Approximate values from a learned model

According to ML-r2SCAN with HSE06 band edges, interstitial Hf in Hf3K6SiSe6O23 (space group I-42m, no. 121) (at the chemical potential limit most favorable to the defect) (remark: further charges may be stable) has a formation energy (E_F = E_g/2) of 5.89 eV.